Machine-learning estimates, not calculations

Q: What does ML-HSE06 give for the magnesium–tin complex (Mg_Ge–Sn_Ge) in diamond-cubic Ge?
A: The pair binding energy (Fermi energy at the valence band edge, positive = bound) is -0.1 eV.